crystal, symmetry, theory, energy of formation including the spin-orbit interaction [eV/atom]
Sm2Bi2Zr3O12, No. 31, ML-r2SCAN, -3.05